{"formula": "orthorhombic Sc2Te2Se", "sg": "Fddd", "xc": "ML-HSE06, on the structure from r2SCAN+rVV10", "high-frequency dielectric constant (HSE06)": 9.9}
{"formula": "SiO2/HfO2 (amorphous, oxide dipole layer with B/Nb = 50/50)", "xc": "ML-r²SCAN", "remark": "a learned potential made the glass; this method failed a lab check; the HfO2 is largely crystalline", "Vth shift [V]": -0.192}
{"formula": "La5Ce5Al16AgPd8", "sg": "P63/mcm", "xc": "ML-r²SCAN", "shear modulus [GPa]": 44.7}
{"formula": "amorphous SiO2/HfO2 stack with a layer of gadolinium oxide at a cation areal density of 10.9×10¹⁴ cm⁻²", "xc": "ML-r²SCAN", "remark": "a learned potential made the glass; this method failed a lab check; the HfO2 is largely crystalline", "Vth shift [V]": -0.446}
{"formula": "amorphous Si18.8Ti15.3O61.3N4.6", "xc": "ML-r²SCAN", "remark": "a learned potential made the glass", "ΔE_form [eV atom⁻¹]": -2.80}
{"formula": "Na2H4Te2O7", "sg": "P-1", "xc": "ML-HSE06", "predicted band-gap energy [eV]": 5.05}
{"formula": "amorphous Ti32.6Zn3.6O53.6N10.2", "xc": "ML-r2SCAN with HSE06's shift", "remark": "a learned potential made the glass; this method failed a lab check", "predicted Tauc gap [eV]": 3.41}
{"formula": "cubic MgZn7S8", "sg": "F-43m", "case": "migration of the magnesium interstitial, ion charge: 2, path: the easiest", "xc": "ML-HSE06 on a learned potential's paths", "barrier height for migration [eV]": 0.97}
{"formula": "Mg2SbBO6", "sg": "Pnma", "case": "(102) surface, from the bulk band edges", "xc": "ML-r²SCAN", "valence band maximum below the vacuum level [eV]": 7.63}
{"formula": "NbMoSiN", "sg": "Pmm2", "xc": "ML-r²SCAN", "room-temperature resistivity [micro-ohm cm]": 31.0}
{"formula": "Rb3CsLi2Fe2F12", "sg": "R3m", "xc": "ML-r2SCAN, quasi-harmonic to first order", "r²SCAN orientation-averaged coefficient of linear thermal expansion at 300 K [×10⁻⁶ K⁻¹]": 36.1}
{"formula": "tetragonal Zr4CoNb(001) slab", "sg": "P4/mmm", "xc": "ML-r²SCAN", "vacuum work function [eV]": 3.68}